Surrogate-model predictions for possibly hypothetical materials

ML-r2SCAN+SOC run on trigonal BiLu6O12Sc (space group P312) finished: r2SCAN band gap with spin-orbit coupling = 2.88 eV
ML-r2SCAN+SOC run on hexagonal Al2Cs9Ga4I27 (space group P6_3/mmc) finished: r2SCAN band gap with spin-orbit coupling = 1.74 eV